Estimates from a network trained on simulations for materials that may not exist

Task: estimate the ML-DFT-r2SCAN result for Li2ScNbSe2O9 (P2_1, no. 4).
Answer: hole effective mass 5.6 mₑ